ML-r2SCAN with HSE06's shift predicts that amorphous Ga₃₉Se₃₆Ge₂₅ (remark: a learned potential made the glass; this method failed a lab check) has a predicted Tauc gap energy ET of 0.96 eV.